# Values estimated by a neural network for materials that may not exist

Rh(001) on a Ga<sub>2</sub>O<sub>3</sub>(01−12) (corundum type) substrate was studied in ML-r2SCAN+rVV10 (remark: this method failed a lab check), where its work of separation equals 2.04 J/m².

Within ML-r2SCAN+rVV10, Ta(110) on a lithium niobate-type LiTaO<sub>3</sub>(11−20) substrate (remark: this method failed a lab check) is found to have a work of separation of 2.55 J/m².

Ir(001) on a B-ended CuAl2-type Ta<sub>2</sub>B(001) substrate was studied in ML-r2SCAN+rVV10 (remark: this method failed a lab check), where its work of separation equals 5.94 J/m².

Tl(0001) on a rock salt-type MgO(110) substrate was studied in ML-r2SCAN+rVV10 (remark: this method failed a lab check), where its work of separation equals 0.88 J/m².

Cd(0001) on CuAlO2(01−12) (delafossite structure) was studied in ML-r2SCAN+rVV10 (remark: this method failed a lab check), where its work of separation equals 0.65 J/m².

Within ML-r2SCAN+rVV10, Mo(110) on a TaN-ended ε-Fe2N-type Ta<sub>2</sub>N(11−21) substrate (remark: this method failed a lab check) is found to have a work of separation of 4.67 J/m².

Cu(111) on a SiO<sub>2</sub>(001) (α-cristobalite type) substrate was studied in ML-r2SCAN+rVV10 (remark: this method failed a lab check), where its work of separation equals 1.62 J/m².

Mo(110) on a N-ended ε-Fe2N-type Ta<sub>2</sub>N(11−21) substrate was studied in ML-r2SCAN+rVV10 (remark: this method failed a lab check), where its work of separation equals 3.83 J/m².

Within ML-r2SCAN+rVV10, Ti(0001) on an α-MoB-type MoB(110) substrate (remark: this method failed a lab check) is found to have a work of separation of 4.98 J/m².

TiAl(101) on a TiSi<sub>2</sub>(010) (C54 type) substrate was studied in ML-r2SCAN+rVV10 (remark: this method failed a lab check), where its work of separation equals 3.40 J/m².

Sn(100) on a Pt-ended delafossite-type PtCoO<sub>2</sub>(0001) substrate was studied in ML-r2SCAN+rVV10 (remark: this method failed a lab check), where its work of separation equals 4.07 J/m².

Within ML-r2SCAN+rVV10, Re(0001) on an Y-ended aluminium diboride-type YB<sub>2</sub>(11−21) substrate (remark: this method failed a lab check) is found to have a work of separation of 3.02 J/m².

Ag(001) on VC(001) (rock salt structure) was studied in ML-r2SCAN+rVV10 (remark: this method failed a lab check), where its work of separation equals 1.61 J/m².

Within ML-r2SCAN+rVV10, Sn(100) on a X1 oxyorthosilicate-type La<sub>2</sub>SiO<sub>5</sub>(100) substrate (remark: this method failed a lab check) is found to have a work of separation of 0.70 J/m².

Within ML-r2SCAN+rVV10, In(101) on a rock salt-type KCl(001) substrate (remark: this method failed a lab check) is found to have a work of separation of 0.25 J/m².

Cr(110) on a valentinite-type Sb<sub>2</sub>O<sub>3</sub>(100) substrate was studied in ML-r2SCAN+rVV10 (remark: this method failed a lab check), where its work of separation equals 0.96 J/m².

Mg(0001) on a MnP-type NiGe(111) substrate was studied in ML-r2SCAN+rVV10 (remark: this method failed a lab check), where its work of separation equals 1.93 J/m².

Within ML-r2SCAN+rVV10, AgMg(110) on a La-ended X1 oxyorthosilicate-type La<sub>2</sub>SiO<sub>5</sub>(010) substrate (remark: this method failed a lab check) is found to have a work of separation of 0.93 J/m².

Within ML-r2SCAN+rVV10, Cu<sub>3</sub>Au(111) on a ZrO<sub>2</sub>(001) (baddeleyite type) substrate (remark: this method failed a lab check) is found to have a work of separation of 0.99 J/m².

Within ML-r2SCAN+rVV10, Sn(100) on a Sr-ended orthorhombic perovskite-type SrHfO<sub>3</sub>(101) substrate (remark: this method failed a lab check) is found to have a work of separation of 0.74 J/m².

Within ML-r2SCAN+rVV10, Bi(0001) on NaTaO3(120) (orthorhombic perovskite structure) (remark: this method failed a lab check) is found to have a work of separation of 0.23 J/m².

Na(110) on TiO2(001) (anatase structure) was studied in ML-r2SCAN+rVV10 (remark: this method failed a lab check), where its work of separation equals 1.29 J/m².

Bi(0001) on BaF2(111) (fluorite structure) was studied in ML-r2SCAN+rVV10 (remark: this method failed a lab check), where its work of separation equals 0.21 J/m².

Ca(111) on La2SiO5(−101) (X1 oxyorthosilicate structure) was studied in ML-r2SCAN+rVV10 (remark: this method failed a lab check), where its work of separation equals 0.99 J/m².